Surrogate-model predictions

Calculations on the hexagonal BaNiO3(10-10)/monoclinic Sc2Si2O7(010) interface with ML-estimated r2SCAN+rVV10 yield a work of interfacial separation of 0.66 J/m2.

Calculations on the cubic YPt3(100)/monoclinic V2Se9(110) interface with ML-estimated r2SCAN+rVV10 (remark: this method failed a lab check: work of separation) yield a work of interfacial separation of 2.03 J/m2.

With ML-estimated r2SCAN+rVV10, we obtain for I4/mcm Nb5Si3(100) on Pm-3m Ni3Si(100) a work of interfacial separation of 4.99 J/m2.

With ML-estimated r2SCAN+rVV10, we obtain for the hexagonal Ru(10-10)/α-Pt2Si(100) interface a work of interfacial separation of 4.25 J/m2.

Calculations on the tetragonal Fe2B(001)/cubic NaF(100) interface with ML-estimated r2SCAN+rVV10 (remark: this method failed a lab check: work of separation) yield a work of interfacial separation of 0.34 J/m2.

With ML-estimated r2SCAN+rVV10, we obtain for the cubic Ti2C(111)/orthorhombic InS(101) interface (remark: this method failed a lab check: work of separation) a work of interfacial separation of 3.67 J/m2.

With ML-estimated r2SCAN+rVV10, we obtain for the orthorhombic YGe(001)/tetragonal SnO2(100) interface (remark: this method failed a lab check: work of separation) a work of interfacial separation of 2.02 J/m2.

With ML-estimated r2SCAN+rVV10, we obtain for the α-Mg3Sb2(0001)/rhombohedral BiI3(0001) interface a work of interfacial separation of 0.47 J/m2.

Calculations on the orthorhombic YBO3(100)/zircon-type HfSiO4(101) interface with ML-estimated r2SCAN+rVV10 yield a work of interfacial separation of 2.36 J/m2.

Calculations on the rhombohedral MoS2(0001)/perovskite GdScO3(100) interface with ML-estimated r2SCAN+rVV10 yield a work of interfacial separation of 0.46 J/m2.

Calculations on the tetragonal Hf3Si2(111)/wurtz-stannite Cu2CdSiS4(110) interface with ML-estimated r2SCAN+rVV10 (remark: this method failed a lab check: work of separation) yield a work of interfacial separation of 1.97 J/m2.

With ML-estimated r2SCAN+rVV10, we obtain for the rhombohedral Ni3Se2(10-11)/cubic HfRu(110) interface a work of interfacial separation of 2.61 J/m2.